Surrogate-model predictions

[surrogate DFT-HSE06] zinc-blende GaAs in F-43m, Ga on As's site next to interstitial Cl: binding energy of the complex for Ga_As^× + Cl_i^• ⇌ (Ga_As–Cl_i)^• (positive means attraction) = 1.14 eV